Rough figures, taken from calculations and perturbed at random.

The approximate r²SCAN result for the transition level above valence band (0/-1) of P on Si's site next to a vacancy of Si in β-Si3N4 (P63/m) (remark: the host may rearrange around P_Si–v_Si(0); the host may rearrange around P_Si–v_Si(-1); P_Si–v_Si can rearrange into a lower defect) is 0.94 eV.
Modelling the Zr_Sc–Zr_Sc pair in cubic O3Sc2 with approximate HSE, one finds that the transition level above valence band (+2/0) is 5.18 eV.
Q: What is the approximate HSE transition level above valence band (-2/-3) for the La_Hf–Ti_Hf pair in tetragonal HfO4Si (I41/amd)? A: 6.6 eV.
For the transition level above valence band (-1/-2) of the C_O–Mg_Hf pair in ferroelectric orthorhombic HfO2 (remark: C_O–Mg_Hf(-2) has rearranged away from the named sites; the host may rearrange around C_O–Mg_Hf(-2)), approximate HSE yields about 4.5 eV.
Entry for the F_O–V_O pair in A-La2O3: approximate HSE transition level above valence band (-2/-3) = 4.7 eV.
In the approximate r²SCAN description of the V_Hf–V_O pair in monoclinic HfO2 (remark: the host may rearrange around v_Hf–v_O(+2); a lower state of v_Hf–v_O(+2) may be missing; the host may rearrange around v_Hf–v_O(+1)), the transition level above valence band (+2/+1) is 0.2 eV.
